Task: estimate the ML-r²SCAN+rVV10 with HSE06 band edges result for GdScO3(100) [Pnma] with an YAlO3(001) [Pnma] overlayer (remark: 4f levels left out).
Answer: barrier height for holes going from YAlO3 to GdScO3 -0.08 eV

Task: estimate the ML-r²SCAN with hybrid band edges result for amorphous Si0.7Y0.3O1.85 on Si (remark: a learned potential made the glass; this method failed a lab check).
Answer: CBO (Si0.7Y0.3O1.85 relative to Si) 2.38 eV

Task: estimate the ML-r²SCAN+rVV10 result for Tb2Zr7H26C21Cl4O10 (P31m, no. 157).
Answer: m_e* 4.6 m_0

Task: estimate the ML-HSE06 with spin–orbit coupling result for the In0.6875Al0.3125As0.9375Sb0.0625/Al0.125Ga0.875As0.375Sb0.625 interface on a (001) In0.25Al0.75Sb substrate (remark: this method failed a lab check).
Answer: barrier height for holes going from In0.6875Al0.3125As0.9375Sb0.0625 to Al0.125Ga0.875As0.375Sb0.625 -0.42 eV

Q: What does ML-r2SCAN give for the (100) surface of RaNbO3 (Amm2)?
A: The surface energy γ is 1.06 J m⁻².

Task: estimate the ML-r²SCAN+rVV10 result for bilayer Ta3I8 (remark: this method failed a lab check).
Answer: energy per unit area required to separate the layers 0.251 J m⁻²

Task: estimate the ML-r2SCAN result for a-Si–Hf–O (29 at.% Si, 4.3 at.% Hf and 66.7 at.% O) (remark: a learned potential made the glass).
Answer: static k value 4.71

Q: What does ML-r²SCAN+rVV10 give for Sr8As5Cl (I-4, no. 82)?
A: The ΔH_f is -1.56 eV atom⁻¹.